Estimates from a network trained on simulations (not simulated directly)

We ran ML-HSE06 with spin–orbit coupling on In0.3125Al0.625Ga0.0625As/Al0.5Ga0.5As0.6875P0.3125, pseudomorphic on Al0.6875Ga0.3125As(001) (remark: this method failed a lab check) and found that its conduction band offset E_c(Al0.5Ga0.5As0.6875P0.3125) − E_c(In0.3125Al0.625Ga0.0625As) is 0.0 eV. We ran ML-HSE06 with spin–orbit coupling on In0.0625Al0.5Ga0.4375As/GaAsSb (56.25% Sb), pseudomorphic on InP(110) (remark: this method failed a lab check) and found that its conduction band offset E_c(GaAs0.4375Sb0.5625) − E_c(In0.0625Al0.5Ga0.4375As) is 0.0 eV. We ran ML-HSE06 with spin–orbit coupling on Al0.5Ga0.5As/ZnS0.4375Te0.5625 on InP(110) (remark: this method failed a lab check) and found that its conduction band offset E_c(ZnS0.4375Te0.5625) − E_c(Al0.5Ga0.5As) is 0.2 eV. When In0.4375Al0.5625Sb/Al0.4375Ga0.5625As0.25Sb0.75 on InP(001) is calculated with ML-HSE06 with spin–orbit coupling (remark: this method failed a lab check), the conduction band offset E_c(Al0.4375Ga0.5625As0.25Sb0.75) − E_c(In0.4375Al0.5625Sb) is 0.2 eV. When AlAsSb (31.25% Sb)/AlPSb (50% Sb), pseudomorphic on AlP0.1875Sb0.8125(001) is calculated with ML-HSE06 with spin–orbit coupling (remark: this method failed a lab check), the conduction band offset E_c(AlP0.5Sb0.5) − E_c(AlAs0.6875Sb0.3125) is -0.1 eV. We ran ML-HSE06 with spin–orbit coupling on SiGe (37.5% Ge)/SiGe (84.375% Ge), pseudomorphic on Si0.3125Ge0.6875(001) (remark: this method failed a lab check) and found that its conduction band offset E_c(Si0.15625Ge0.84375) − E_c(Si0.625Ge0.375) is 0.4 eV. When GaAs0.8125P0.1875/Hg0.375Zn0.625S0.5Se0.5 on InP(001) is calculated with ML-HSE06 with spin–orbit coupling (remark: this method failed a lab check), the conduction band offset E_c(Hg0.375Zn0.625S0.5Se0.5) − E_c(GaAs0.8125P0.1875) is -0.4 eV. When AlAsSb (43.75% Sb)/In0.75Ga0.25As0.9375P0.0625, pseudomorphic on GaAs(001) is calculated with ML-HSE06 with spin–orbit coupling (remark: this method failed a lab check), the conduction band offset E_c(In0.75Ga0.25As0.9375P0.0625) − E_c(AlAs0.5625Sb0.4375) is -0.6 eV. When AlAs0.25P0.3125Sb0.4375/ZnSeTe (37.5% Te), pseudomorphic on GaAs0.625Sb0.375(001) is calculated with ML-HSE06 with spin–orbit coupling (remark: this method failed a lab check), the conduction band offset E_c(ZnSe0.625Te0.375) − E_c(AlAs0.25P0.3125Sb0.4375) is 0.0 eV. When In0.3125Al0.3125Ga0.375N/AlGaN (50% Al), pseudomorphic on Al0.25Ga0.75N(0001) is calculated with ML-HSE06 with spin–orbit coupling (remark: this method failed a lab check), the conduction band offset E_c(Al0.5Ga0.5N) − E_c(In0.3125Al0.3125Ga0.375N) is 1.1 eV. We ran ML-HSE06 with spin–orbit coupling on AlAsSb (25% Sb)/InAlP (37.5% In), pseudomorphic on GaAs(110) (remark: this method failed a lab check) and found that its conduction band offset E_c(In0.375Al0.625P) − E_c(AlAs0.75Sb0.25) is 0.1 eV. We ran ML-HSE06 with spin–orbit coupling on GaAsSb (75% Sb)/In0.1875Ga0.8125As0.3125P0.375Sb0.3125, pseudomorphic on GaSb(001) (remark: this method failed a lab check) and found that its conduction band offset E_c(In0.1875Ga0.8125As0.3125P0.375Sb0.3125) − E_c(GaAs0.25Sb0.75) is -0.2 eV.